ML-DFT (r2SCAN) gives MgCN2 in I-42d, no. 122 a phonon free energy Fph(100 K) of 109 meV atom⁻¹.
ML-DFT (r2SCAN) predicts that Rb2SnBr6O18 in R-3, no. 148 has a phonon free energy Fph(100 K) of 61 meV atom⁻¹.
ML-DFT (r2SCAN) predicts that Mg2CO4 in I-42m, no. 121 has a phonon free energy Fph(100 K) of 98 meV atom⁻¹.
ML-r²SCAN+rVV10 gives Bi6SrBa3S9O4 in P2_1, no. 4 a phonon free energy Fph(100 K) of 26 meV atom⁻¹.
ML-DFT (r2SCAN) gives NaNiSO4F in C2/c, no. 15 a phonon free energy Fph(100 K) of 78 meV atom⁻¹.
ML-DFT (r2SCAN) gives TiCu2Se4 in Fd-3m, no. 227 a phonon free energy Fph(100 K) of 22 meV atom⁻¹.
ML-DFT (r2SCAN) gives ScGaSiO5 in P21/c a phonon free energy Fph(100 K) of 83 meV atom⁻¹.
ML-r²SCAN+rVV10 predicts that MnC12O4H8Se2Cl2 in P-1, no. 2 has a phonon free energy Fph(100 K) of 169 meV atom⁻¹.